Machine-learning estimates

According to ML-r2SCAN, quasi-harmonic to first order, Zr2Zn2Co2P2O13 (space group P21) has a r²SCAN orientation-averaged coefficient of linear thermal expansion at 300 K of 4.9 ppm/°C.
At the ML-DFT-r2SCAN level, the (111) surface of TlScW2O8 (space group P2/c) shows an ionization potential (IP) of 7.21 eV.
At the ML-DFT-r2SCAN level, Zn$_{2}$IrTa$_{4}$(110) surface (space group #139) shows a vacuum work function of 4.59 eV.
At the ML-r2SCAN+rVV10 with HSE06 band edges level, the tetragonal Nb$_{5}$Se$_{4}$(100)/trigonal SrMg$_{2}$N$_{2}$(10-11) contact (remark: this method failed a lab check) shows an n-type Schottky barrier height of 2.23 eV.
At the ML-DFT-r2SCAN level, Cr on a HfSiO$_{4}$ substrate (remark: a learned potential made the glass; this method failed a lab check) shows an effective metal work function of 4.20 eV.
At the ML-r2SCAN+U level, Gd3CoS6 (space group Cmmm) shows an incompressibility of 74 GPa.
According to ML-r2SCAN+rVV10, Cd3Te2S (space group Cc) has a shear modulus of 14.4 GPa.
According to ML-r2SCAN+rVV10, AcTbK$_{2}$S$_{4}$ (space group #10) has a formation energy from the elements of -2.19 eV per atom.
At the ML-r2SCAN with HSE06's shift level, melt-quenched amorphous Si-Te-Y-O (cation ratio Si:Te:Y = 55:25:20) (remark: a learned potential made the glass; this method failed a lab check) shows an estimated optical band gap E$_{g}$ from the Tauc plot of 4.38 eV.
According to ML-r2SCAN, quasi-harmonic to first order, BeSi(AsO4)2 (space group P-4) has a r²SCAN orientation-averaged coefficient of linear thermal expansion at 300 K of 8.5 ppm/°C.
According to ML-r2SCAN+rVV10, amorphous Hf71P15B14 oxide (remark: a learned potential made the glass) has a Young modulus of 113 GPa.
At the ML-DFT-r2SCAN level, PbZn$_{2}$PdSr (space group #44) shows a plasma frequency of 4.97 eV.
According to ML-r2SCAN+rVV10, Fm-3m Co2FeAl(100) on F-43m Li2AgSb(110) (remark: this method failed a lab check) has a W$_{sep}$ of 2.21 J m⁻².
According to ML-DFT-r2SCAN, Pt$_{7}$Pd$_{19}$Fe$_{3}$La(112) surface (space group #36) has a vacuum work function of 4.61 eV.
According to ML-r2SCAN+rVV10, Ba3O2Te (space group Cmcm) has a m$_{h}$* of 0.96 m₀.
According to ML-r2SCAN+U+rVV10, BePbTl$_{2}$Cl$_{6}$ (space group #2) has a m$_{h}$* of 1.77 m₀.
According to an ML model of the study of adsorption in HSE06+D4 (starting from r2SCAN's structures), Mo$_{5}$MgY$_{18}$O$_{36}$(11-20) surface (space group #143) has an adsorption energy ΔE_O calculated with HSE06+D4 of -0.99 eV.
At the ML-HSE06+SOC level, the Mg$_{0.8125}$Hg$_{0.1875}$Te/MgTe interface on CdTe(001) (remark: this method failed a lab check) shows a valence band step from MgTe to Hg$_{0.1875}$Mg$_{0.8125}$Te of 0.26 eV.
At the ML-r2SCAN+rVV10 level, melt-quenched amorphous Zr$_{30}$Al$_{4}$Si$_{2.6}$O$_{47.5}$N$_{15.8}$ (remark: a learned potential made the glass) shows a Young modulus of 145 GPa.
At the ML-DFT-r2SCAN level, ZnCu$_{4}$O$_{5}$ (space group #79) shows a static ε$_{r}$ of 13.8.
According to ML-r2SCAN+rVV10, NpCuCsS$_{3}$ (space group #25) (evaluated at temperature T = 300 K) has a κ$_{L}$ (isotopically pure) of 2.53 W m⁻¹ K⁻¹.
At the ML-r2SCAN+rVV10 level, SO$_{2}$(100) surface (space group #135) shows an E$_{surf}$ of 0.18 J m⁻².
According to ML-DFT-r2SCAN, AlRh$_{6}$Co$_{5}$(111) surface (space group #123) has a vacuum work function of 4.59 eV.
At the ML-DFT-r2SCAN level, Bi$_{10}$O$_{24}$S$_{3}$ (space group #5) shows a high-frequency dielectric constant of 4.58.